Rough figures, taken from calculations and perturbed at random

We ran approximate HSE06 on the C_O-Ta_Hf complex in monoclinic HfO2 (P21/c) and found that its location of ε(-1/-2) above the valence band edge is 5.78 eV.